{"formula": "Pm-3m YPd3(110) on P-3m1 PtS2(0001)", "xc": "ML-r2SCAN+rVV10 with HSE06 band edges", "remark": "this method failed a lab check", "Schottky barrier height for electrons [eV]": 0.60}